# ML estimates for possibly hypothetical materials

With ML-r2SCAN shifted to the HSE06 gap, we obtain for YOF in Pbcm a long-wavelength Δn of 0.044.

Calculations on Ag2TaPO6 in P4/mmm with ML-r2SCAN shifted to the HSE06 gap yield a long-wavelength Δn of 0.0119.

With ML-r2SCAN shifted to the HSE06 gap, we obtain for Ba3FePtRuO9 in C2/m a long-wavelength Δn of 0.272.

With ML-r2SCAN shifted to the HSE06 gap, we obtain for Gd2Si2O7 in P-1 a long-wavelength Δn of 0.0271.

Calculations on Ca8As5Br in I-4 with ML-r2SCAN+rVV10 shifted to the HSE06 gap yield a long-wavelength Δn of 0.035.

With ML-r2SCAN shifted to the HSE06 gap, we obtain for CsKHgH4 in Cmcm a long-wavelength Δn of 0.0258.

Calculations on ZnGa2GeN4 in I-42m with ML-r2SCAN shifted to the HSE06 gap yield a long-wavelength Δn of 0.0068.

With ML-r2SCAN shifted to the HSE06 gap, we obtain for Ca7H12Cl2 in P-1 a long-wavelength Δn of 0.0151.

With ML-r2SCAN+rVV10 shifted to the HSE06 gap, we obtain for Fr6Sn5I6F10 in Cm a long-wavelength Δn of 0.249.

With ML-r2SCAN+U shifted to the HSE06 gap, we obtain for Sc2HfVO6 in R3 a long-wavelength Δn of 0.043.

Calculations on KGaAgBr6 in C2 with ML-r2SCAN+rVV10 shifted to the HSE06 gap yield a long-wavelength Δn of 0.47.

Calculations on CaScCCl in P63mc with ML-r2SCAN shifted to the HSE06 gap yield a long-wavelength Δn of 0.250.

Calculations on RaGa2GeS6 in P1 with ML-r2SCAN shifted to the HSE06 gap yield a long-wavelength Δn of 0.045.

With ML-r2SCAN+rVV10 shifted to the HSE06 gap, we obtain for K2ZrAg2Po4 in C222 a long-wavelength Δn of 0.054.

Calculations on BaCo2(PO4)2 in P-3 with ML-r2SCAN+U shifted to the HSE06 gap yield a long-wavelength Δn of 0.0071.

With ML-r2SCAN shifted to the HSE06 gap, we obtain for Mn2Ga6SnTe9S3 in P1 a long-wavelength Δn of 0.114.